Estimates for ideal, clean interfaces

VB₂(101̄1) (P6/mmm)/TlErS₂(0001) (R3̄m) stack; ML-predicted r2SCAN+rVV10 (remark: this method failed a lab check: work of separation); ideal work of separation: 0.51 J m⁻²
TiAl₃(101) (I4/mmm)/ZrSi₂(001) (Cmcm) stack; ML-predicted r2SCAN+rVV10; ideal work of separation: 2.95 J m⁻²
YGe(001) (Cmcm)/RbLuSe₂(0001) (R3̄m) stack; ML-predicted r2SCAN+rVV10 (remark: this method failed a lab check: work of separation); ideal work of separation: 0.2 J m⁻²
Nb₃B₂(110) (P4/mbm)/Sc₃InN(110) (Pm3̄m) stack; ML-predicted r2SCAN+rVV10; ideal work of separation: 3.07 J m⁻²
I23 Bi12GeO20(100) on P4/mbm RbAlF4(001); ML-predicted r2SCAN+rVV10; ideal work of separation: 0.27 J m⁻²
Pa(110) (I4/mmm)/Ba₃As₂O₈(011̄2) (R3̄m) stack; ML-predicted r2SCAN+rVV10 (remark: this method failed a lab check: work of separation); ideal work of separation: 1.4 J m⁻²
ErSb(100) (Fm3̄m)/FeAs₂(101) (Pnnm) stack; ML-predicted r2SCAN+rVV10 (remark: this method failed a lab check: work of separation); ideal work of separation: 1.6 J m⁻²
HfH₂(112) (I4/mmm)/Ge(111) (Fd3̄m) stack; ML-predicted r2SCAN+rVV10 (remark: this method failed a lab check: work of separation); ideal work of separation: 2.06 J m⁻²
Mo(110) (Im3̄m)/BeSe(100) (F4̄3m) stack; ML-predicted r2SCAN+rVV10 (remark: this method failed a lab check: work of separation); ideal work of separation: 1.84 J m⁻²
Pm-3n Mo3Ge(110) on P3121 GeO2(01-11); ML-predicted r2SCAN+rVV10 (remark: this method failed a lab check: work of separation); ideal work of separation: 3.08 J m⁻²
LaS(100) (Fm3̄m)/VB(010) (Cmcm) stack; ML-predicted r2SCAN+rVV10; ideal work of separation: 2.26 J m⁻²
YbIn(110) (Pm3̄m)/Nb₆C₅(110) (C2/m) stack; ML-predicted r2SCAN+rVV10; ideal work of separation: 2.53 J m⁻²
I4/mcm Cr5B3(112) on P63/mmc Co(0001); ML-predicted r2SCAN+rVV10; ideal work of separation: 4.97 J m⁻²
I41/amd YSi2(001) on Fm-3m Pt(100); ML-predicted r2SCAN+rVV10; ideal work of separation: 5.81 J m⁻²
ZnTe(110) (F4̄3m)/P₂O₅(100) (Pnma) stack; ML-predicted r2SCAN+rVV10; ideal work of separation: 0.12 J m⁻²
P-3m1 Ag2F(10-10) on Pmmm KAuO2(010); ML-predicted r2SCAN+rVV10 (remark: this method failed a lab check: work of separation); ideal work of separation: 0.63 J m⁻²